# Properties predicted by machine learning for possibly hypothetical materials (not first-principles results)

## amorphous S75La19Al6 oxide
ML-DFT (r2SCAN) results
remark: a learned potential made the glass
estimated band gap including tail states: 4.14 eV

## Co₂Ge₃S₃ (space group R3̄, no. 148), substitutional bromine on the sulfur site, optimal growth conditions for forming the defect
ML-r²SCAN with HSE06 band edges results
remark: further charges may be stable
formation energy (EF = Eg/2): 1.80 eV

## CsKRb₃LiTa₂O₈(112̄3) surface (space group R3, no. 146)
ML-DFT (r2SCAN) results
surface energy γ: 0.34 J/m2

## Sr(111)/Li₂O(111) (antifluorite type) interface
ML-r²SCAN+rVV10 results
remark: this method failed a lab check
interfacial work of separation: 0.26 J/m2

## Fm-3m RbCl(100) on P6322 CaTa4O11(10-12)
ML-r²SCAN+rVV10 results
remark: this method failed a lab check
interfacial work of separation: 0.64 J/m2

## Er₂SeO₆ (space group P2₁2₁2₁, no. 19)
ML-DFT (r2SCAN) results
B0: 153 GPa

## Ba₅SrTe₆ (space group C2/m, no. 12)
ML-hybrid DFT (HSE06) results
high-frequency relative permittivity: 5.29

## La₂InGaO₆(001) surface (space group P2₁/c, no. 14), from the bulk band edges
ML-hybrid DFT (HSE06) results
VBM depth below vacuum: 5.99 eV